Approximate values: calculated results with some random noise added.

Note that the approximate r²SCAN impurity-induced band-offset change (Ge minus Si) for substitutional C on Ge or Si sites at the Ge/Si(001) interface (0.84 × 10¹⁴ atoms per square centimeter) is 0.01 eV.
Note that the approximate HSE06 change in the band offsets of In₀.₂₅Ga₀.₇₅N relative to GaN for Sc in place of Ga or In at the interface of In0.25Ga0.75N on GaN(0001) (2.85×10¹⁴ per cm²) (remark: a nearly equal site gives another shift) is 0.1 eV.
Within approximate HSE06, the change in the band offsets of Al₀.₂₅Ga₀.₇₅As relative to GaAs for Sc in place of Al or Ga at the interface of Al0.25Ga0.75As on GaAs(001) (1.56×10¹⁴ per cm²) comes to 0.0 eV.
In this work, the change in the band offsets of In₀.₅Al₀.₅P relative to In₀.₅Ga₀.₅P for the In₀.₅Al₀.₅P/In₀.₅Ga₀.₅P(001) heterojunction with an interfacial As_P defect (1.55 × 10¹⁴ atoms per square centimeter) at the approximate HSE06 level is about 0.0 eV.
Modelling an interfacial Fe impurity occupying the Al, Ga or In site in the In₀.₅Al₀.₅As-on-In₀.₅Ga₀.₅As(001) heterostructure (1.44 × 10¹⁴ atoms per square centimeter) with approximate HSE06, one finds that the change in the band offsets of In₀.₅Al₀.₅As relative to In₀.₅Ga₀.₅As is 0.00 eV.
The change in the band offsets of In₀.₅Al₀.₅As relative to In₀.₅Ga₀.₅As that approximate HSE06 assigns to Sb in place of As at the interface of In0.5Al0.5As on In0.5Ga0.5As(001) (1.44×10¹⁴ per cm²) is -0.02 eV.
For a system consisting of interstitial oxygen at the interface of germanium grown on (111)-oriented silicon (1.95 × 10¹⁴ atoms per square centimeter), the approximate r²SCAN impurity-induced band-offset change (Ge minus Si) is -0.02 eV.
System: In in place of Al or Ga at the interface of Al0.5Ga0.5As on GaAs(001) (0.78×10¹⁴ per cm²); functional: approximate r²SCAN; change in the band offsets of Al₀.₅Ga₀.₅As relative to GaAs: about 0.00 eV.
For the AlAs/GaAs(001) heterojunction with an interfacial Sb_As defect (1.56 × 10¹⁴ atoms per square centimeter), the change in the band offsets of AlAs relative to GaAs at the approximate r²SCAN level of theory is 0.00 eV.
If approximate HSE06 is used for an interstitial O atom at the Si₀.₇₅Ge₀.₂₅-on-Si(001) interface (1.69 × 10¹⁴ atoms per square centimeter) (remark: the alloy is an ordered stand-in; a nearly equal site gives another shift), the resulting band offset shift (Si₀.₇₅Ge₀.₂₅ − Si) is 0.10 eV.
At the approximate r²SCAN level, the change in band lineup (Si minus Si₀.₇₅Ge₀.₂₅) for N in place of Ge or Si at the interface of Si on Si0.75Ge0.25(001) (0.83×10¹⁴ per cm²) (remark: another sort of site lies lower; the alloy is an ordered stand-in; a nearly equal site gives another shift) is 0.0 eV.
Note on Bi in place of Sb at the interface of InAs on GaSb(001) (1.33×10¹⁴ per cm²): change in the band offsets of InAs relative to GaSb with approximate r²SCAN is about 0.01 eV.
The change in the band offsets of In₀.₂₅Ga₀.₇₅N relative to GaN that approximate r²SCAN assigns to Al substituting for Ga or In at the In₀.₂₅Ga₀.₇₅N/GaN(0001) interface (2.85 × 10¹⁴ atoms per square centimeter) is 0.03 eV.
According to approximate r²SCAN, the change in the band offsets of InAs relative to GaSb for N in place of Sb at the interface of InAs on GaSb(001) (0.66×10¹⁴ per cm²) equals about 0.0 eV.
Note on the In₀.₂₅Ga₀.₇₅As/GaAs(001) heterojunction with an interfacial P_As defect (0.78 × 10¹⁴ atoms per square centimeter): change in the band offsets of In₀.₂₅Ga₀.₇₅As relative to GaAs with approximate r²SCAN is about 0.01 eV.
As for C in place of Si at the interface of GaP on Si(001) (1.69×10¹⁴ per cm²), the band offset shift (GaP − Si) with approximate HSE06 comes out at about 0.05 eV.
Checked the approximate HSE06 band offset shift (Si₀.₅Ge₀.₅ − Si) for substitutional C on Ge or Si sites at the Si₀.₅Ge₀.₅/Si(001) interface (1.69 × 10¹⁴ atoms per square centimeter) (remark: the alloy is an ordered stand-in) and got about 0.00 eV.
Approximate r²SCAN predicts the band offset shift (GaP − Si) for nitrogen occupying the silicon site at the interface of GaP grown on (001)-oriented silicon (1.69 × 10¹⁴ atoms per square centimeter) (remark: another sort of site lies lower) to be about -0.07 eV.
